Predictions of a model fitted to DFT for materials that may not exist (not first-principles results).

When P4/mmm TiAl(110) on P4mm BaTiO3(210) is calculated with ML-r²SCAN+rVV10 with HSE06 band edges (remark: this method failed a lab check), the Ec − EF at the interface is 0.09 eV.
When InGaF5 in Immm is calculated with ML-r²SCAN, the effective mass of electrons is 0.65 mₑ.
When C13H12O2(001) in P-1 (from the bulk band edges) is calculated with ML-r²SCAN+U, the VBM depth below vacuum is 5.26 eV.
We ran ML-r²SCAN on amorphous SiO2/HfO2 with a mixed-oxide dipole layer (75% Al, 25% Gd) (remark: a learned potential made the glass; this method failed a lab check; the HfO2 is largely crystalline) and found that its threshold voltage shift ΔVth is -0.046 V.
When Sr3TiCrO8 in R3m is calculated with ML-HSE, the clamped-ion dielectric permittivity ε(∞) is 3.37.
When zircon-type YVO4 (100) with a Pt3Sn (111) overlayer is calculated with ML-r²SCAN+rVV10 with HSE06 band edges, the Ec − EF at the interface is 0.66 eV.
We ran ML-r²SCAN on Ga8Si7CO28 in P1 and found that its estimated bandgap is 4.39 eV.
When BeSO4(11-20) in R-3 (from the bulk band edges) is calculated with ML-HSE, the VBM depth below vacuum is 10.50 eV.